Estimates, from a fitted model

# ML-estimated atomic volume [Å³]; ML-estimated Debye temperature [K]; ML-estimated melting point T_m [K]
NaEr2: 33.4 170 1020
KInBP2HS9: 22.2 230 801
MnGd10Se15O5: 21.6 230 1600
trigonal K3ReO5 (P31, no. 144): 17.36 250 1050
ZrZnC2: 12.14 520 2003
Cu2H6CMo3Pb5O21: 12.95 260 935
NaH8WBr2O8: 12.17 250 544
C6ClF4: 13.51 210 484
Si2BrNO2: 16.94 410 1237
AlGa3Cu4I16: 36.1 140 661
SnH2C2O6: 11.26 310 730
monoclinic Sr2EuSbO6 (P21/c, no. 14): 14.23 410 2236
Lu3FeSe6: 24.8 210 1658
Ca3Cu2C2: 18.91 360 1290
Al2Br7Rb: 34.8 120 471
SnBrH5CsO4F: 14.66 220 707
monoclinic H4Mo5Na4O23Te2 (C2, no. 5): 13.11 310 844
AgBi5O8: 16.62 210 1069
monoclinic Nd(SeO3)F (P21/c, no. 14): 14.65 310 1185
Ba3SO5Br2: 21.5 220 1363
Si3Ni5As: 12.07 420 1355
LiCo2F6: 10.89 410 1046
tetragonal Ir0.6Mn0.4O2 (P42/mnm, no. 136): 10.11 490 1763
Sn0.3Hg7.2N4Cl6: 22.4 140 707
Cl4HgLa: 27.2 180 858
Zn2PO5: 12.38 400 1384
lithium silicofluoride (Li2SiF6): 10.10 470 730
Rb2Sr3P4O14: 15.65 360 1446
H4Si5SNClO3: 15.99 320 661
Al0.2Sb1.8Te3: 31.6 170 805
Zn5Te4I2O12: 17.33 240 1108
N4BBr6: 27.0 120 297